These calculated values have been blurred a little, so none is exact

We ran approximate HSE06 on the nearest-neighbour pair of the Si_Hf substitutional defect and the N-on-O substitution in monoclinic HfO2 (remark: some electrons of N_O–Si_Hf(-2) may be the host's own) and found that its E(-1/-2) − E_VBM is 5.68 eV. We ran approximate HSE06 on C on O's site next to Zr on Si's site in α-quartz SiO2 (remark: C_O–Zr_Si(-1) has rearranged away from the named sites) and found that its position of the 0/-1 level above the VBM is 4.75 eV.